Estimates for ideal, clean interfaces

I41/amd MoB(001) on P63/mmc Zr2N2S(0001) was studied in surrogate r²SCAN+rVV10 (remark: this method failed a lab check: work of separation), where its interfacial work of separation equals 2.57 J m-2.

Nb2C (100) on Ag2SiO3 (010) was studied in surrogate r²SCAN+rVV10 (remark: this method failed a lab check: work of separation), where its interfacial work of separation equals 3.16 J m-2.

Within surrogate r²SCAN+rVV10, the LiYF4 (112)/Al (001) interface (remark: this method failed a lab check: a work of adhesion's change between two substrates) is found to have an interfacial work of separation of 0.34 J m-2.

LaCu2 (10-10) on FePd (101) was studied in surrogate r²SCAN+rVV10, where its interfacial work of separation equals 2.98 J m-2.